Predictions of a model fitted to DFT for known or invented materials (not simulated directly):

Task: estimate the ML model of a dielectric-dependent hybrid with spin–orbit coupling result for KTaO3/CaZr0.5Ge0.5O3, strained to GdScO3 (001) (remark: this method failed a lab check).
Answer: valence band lineup (KTaO3 measured from CaZr0.5Ge0.5O3) 0.27 eV

Task: estimate the ML model of a dielectric-dependent hybrid with spin–orbit coupling result for Ca0.5Pb0.5TiO3/BaTiO3, strained to SrSn0.25Ti0.75O3 (001) (remark: this method failed a lab check).
Answer: valence band lineup (Ca0.5Pb0.5TiO3 measured from BaTiO3) 1.05 eV

Task: estimate the ML model of a dielectric-dependent hybrid with spin–orbit coupling result for K0.5Na0.5TaO3/PbSn0.75Ti0.25O3, strained to PbTiO3 (001) (remark: this method failed a lab check).
Answer: valence band lineup (K0.5Na0.5TaO3 measured from PbSn0.75Ti0.25O3) -0.88 eV

Task: estimate the ML model of a dielectric-dependent hybrid with spin–orbit coupling result for SrZr0.75Hf0.25O3/YSc0.5Lu0.5O3, strained to BaZr0.25Ti0.75O3 (001) (remark: this method failed a lab check).
Answer: valence band lineup (SrZr0.75Hf0.25O3 measured from YSc0.5Lu0.5O3) -0.83 eV

Task: estimate the ML model of a dielectric-dependent hybrid with spin–orbit coupling result for BaTiO3/BaSn0.25Ti0.75O3, strained to SrTiO3 (001) (remark: this method failed a lab check).
Answer: valence band lineup (BaTiO3 measured from BaSn0.25Ti0.75O3) 0.40 eV

Q: What does an ML model of a dielectric-dependent hybrid with spin–orbit coupling give for Ba0.5Pb0.5ZrO3/BaZrO3 on LaScO3(001) (remark: this method failed a lab check)?
A: The valence band lineup (Ba0.5Pb0.5ZrO3 measured from BaZrO3) is 0.96 eV.

Task: estimate the ML model of a dielectric-dependent hybrid with spin–orbit coupling result for PbZr0.25Sn0.75O3/SrHfO3, strained to BaSnO3 (001) (remark: this method failed a lab check).
Answer: valence band lineup (PbZr0.25Sn0.75O3 measured from SrHfO3) 0.95 eV

Q: What does an ML model of a dielectric-dependent hybrid with spin–orbit coupling give for LaSc0.5Y0.5O3/Ca0.5Pb0.5Hf0.25Ge0.75O3 on YLuO3(001) (remark: this method failed a lab check)?
A: The valence band lineup (LaSc0.5Y0.5O3 measured from Ca0.5Pb0.5Hf0.25Ge0.75O3) is -0.90 eV.

Q: What does an ML model of a dielectric-dependent hybrid with spin–orbit coupling give for Ca0.5Pb0.5HfO3/La0.5Y0.5InO3, strained to Ba0.5Sr0.5Hf0.25Sn0.75O3 (001) (remark: this method failed a lab check)?
A: The valence band lineup (Ca0.5Pb0.5HfO3 measured from La0.5Y0.5InO3) is 0.83 eV.

Task: estimate the ML model of a dielectric-dependent hybrid with spin–orbit coupling result for β-AlIn0.25Ga0.75O3/β-Al1.5In0.25Ga0.25O3 on β-Ga2O3(010) (remark: this method failed a lab check).
Answer: valence band lineup (β-AlIn0.25Ga0.75O3 measured from β-Al1.5In0.25Ga0.25O3) 0.11 eV

Q: What does an ML model of a dielectric-dependent hybrid with spin–orbit coupling give for Sr0.5Ca0.5SnO3/La0.5Y0.5AlO3 on NdGaO3(001) (remark: this method failed a lab check)?
A: The valence band lineup (Sr0.5Ca0.5SnO3 measured from La0.5Y0.5AlO3) is -0.60 eV.

Q: What does an ML model of a dielectric-dependent hybrid with spin–orbit coupling give for K0.5Na0.5Ta0.5Sb0.5O3/KTa0.75Nb0.25O3 on SrTiO3(001) (remark: this method failed a lab check)?
A: The valence band lineup (K0.5Na0.5Ta0.5Sb0.5O3 measured from KTa0.75Nb0.25O3) is -0.45 eV.

Q: What does an ML model of a dielectric-dependent hybrid with spin–orbit coupling give for PbZr0.25Sn0.75O3/SrHfO3, strained to LaScO3 (001) (remark: this method failed a lab check)?
A: The valence band lineup (PbZr0.25Sn0.75O3 measured from SrHfO3) is 0.99 eV.

Q: What does an ML model of a dielectric-dependent hybrid with spin–orbit coupling give for BaZrO3/BiScO3, strained to BaZrO3 (001) (remark: this method failed a lab check)?
A: The valence band lineup (BaZrO3 measured from BiScO3) is -0.87 eV.

Task: estimate the ML model of a dielectric-dependent hybrid with spin–orbit coupling result for Sr0.5Pb0.5TiO3/SrTiO3, strained to BiInO3 (001) (remark: this method failed a lab check).
Answer: valence band lineup (Sr0.5Pb0.5TiO3 measured from SrTiO3) 0.50 eV

Task: estimate the ML model of a dielectric-dependent hybrid with spin–orbit coupling result for β-Al0.75In0.25GaO3/β-(Al0.625Ga0.375)2O3, strained to β-Al0.25Ga1.75O3 (010) (remark: this method failed a lab check).
Answer: valence band lineup (β-Al0.75In0.25GaO3 measured from β-Al1.25Ga0.75O3) 0.09 eV

Task: estimate the ML model of a dielectric-dependent hybrid with spin–orbit coupling result for β-(Al0.625Ga0.375)2O3/β-Al0.25In0.25Ga1.5O3, strained to β-Al0.5In0.5GaO3 (001) (remark: this method failed a lab check).
Answer: valence band lineup (β-Al1.25Ga0.75O3 measured from β-Al0.25In0.25Ga1.5O3) -0.16 eV

Task: estimate the ML model of a dielectric-dependent hybrid with spin–orbit coupling result for β-(In0.125Ga0.875)2O3/β-(Al0.625Ga0.375)2O3, strained to β-Ga2O3 (−201) (remark: this method failed a lab check).
Answer: valence band lineup (β-In0.25Ga1.75O3 measured from β-Al1.25Ga0.75O3) 0.41 eV

Task: estimate the ML model of a dielectric-dependent hybrid with spin–orbit coupling result for NaTa0.5Sb0.5O3/La0.5Y0.5ScO3, strained to SrTiO3 (001) (remark: this method failed a lab check).
Answer: valence band lineup (NaTa0.5Sb0.5O3 measured from La0.5Y0.5ScO3) -0.70 eV

Q: What does an ML model of a dielectric-dependent hybrid with spin–orbit coupling give for KNbO3/CaZr0.75Ti0.25O3 on SrTiO3(001) (remark: this method failed a lab check)?
A: The valence band lineup (KNbO3 measured from CaZr0.75Ti0.25O3) is 0.25 eV.

Task: estimate the ML model of a dielectric-dependent hybrid with spin–orbit coupling result for BaSnO3/PbSn0.75Ti0.25O3, strained to BiInO3 (001) (remark: this method failed a lab check).
Answer: valence band lineup (BaSnO3 measured from PbSn0.75Ti0.25O3) -1.05 eV

Task: estimate the ML model of a dielectric-dependent hybrid with spin–orbit coupling result for La0.5Y0.5LuO3/CaZrO3, strained to LaScO3 (001) (remark: this method failed a lab check).
Answer: valence band lineup (La0.5Y0.5LuO3 measured from CaZrO3) 0.98 eV

Q: What does an ML model of a dielectric-dependent hybrid with spin–orbit coupling give for β-AlGaO3/β-Al0.75In0.5Ga0.75O3 on β-Al0.25Ga1.75O3(010) (remark: this method failed a lab check)?
A: The valence band lineup (β-AlGaO3 measured from β-Al0.75In0.5Ga0.75O3) is -0.07 eV.

Task: estimate the ML model of a dielectric-dependent hybrid with spin–orbit coupling result for SrTiO3/AgTaO3 on LaInO3(001) (remark: this method failed a lab check).
Answer: valence band lineup (SrTiO3 measured from AgTaO3) -0.09 eV

Q: What does an ML model of a dielectric-dependent hybrid with spin–orbit coupling give for β-(In0.25Ga0.75)2O3/β-(Al0.75In0.25)2O3, strained to β-Al0.25In0.25Ga1.5O3 (010) (remark: this method failed a lab check)?
A: The valence band lineup (β-In0.5Ga1.5O3 measured from β-Al1.5In0.5O3) is 0.26 eV.

Q: What does an ML model of a dielectric-dependent hybrid with spin–orbit coupling give for K0.5Ag0.5NbO3/YScO3, strained to SrTiO3 (001) (remark: this method failed a lab check)?
A: The valence band lineup (K0.5Ag0.5NbO3 measured from YScO3) is 0.57 eV.

Q: What does an ML model of a dielectric-dependent hybrid with spin–orbit coupling give for CaHfO3/PbHf0.5Ti0.5O3, strained to KNb0.5Sb0.5O3 (001) (remark: this method failed a lab check)?
A: The valence band lineup (CaHfO3 measured from PbHf0.5Ti0.5O3) is -1.32 eV.

Task: estimate the ML model of a dielectric-dependent hybrid with spin–orbit coupling result for CaZr0.75Sn0.25O3/NaSbO3, strained to Sr0.5Pb0.5Zr0.25Sn0.75O3 (001) (remark: this method failed a lab check).
Answer: valence band lineup (CaZr0.75Sn0.25O3 measured from NaSbO3) -0.02 eV

Q: What does an ML model of a dielectric-dependent hybrid with spin–orbit coupling give for β-Al0.25In0.25Ga1.5O3/β-(In0.25Ga0.75)2O3, strained to β-In0.25Ga1.75O3 (010) (remark: this method failed a lab check)?
A: The valence band lineup (β-Al0.25In0.25Ga1.5O3 measured from β-In0.5Ga1.5O3) is -0.01 eV.

Q: What does an ML model of a dielectric-dependent hybrid with spin–orbit coupling give for β-AlScO3/β-Al1.5In0.5O3 on β-Al0.75In0.25GaO3(−201) (remark: this method failed a lab check)?
A: The valence band lineup (β-AlScO3 measured from β-Al1.5In0.5O3) is -0.09 eV.

Task: estimate the ML model of a dielectric-dependent hybrid with spin–orbit coupling result for β-Al0.75In0.25GaO3/β-AlGaO3, strained to β-Al0.5Ga1.5O3 (010) (remark: this method failed a lab check).
Answer: valence band lineup (β-Al0.75In0.25GaO3 measured from β-AlGaO3) 0.04 eV

Q: What does an ML model of a dielectric-dependent hybrid with spin–orbit coupling give for PbZrO3/LaAl0.25Lu0.75O3, strained to NaTaO3 (001) (remark: this method failed a lab check)?
A: The valence band lineup (PbZrO3 measured from LaAl0.25Lu0.75O3) is 0.31 eV.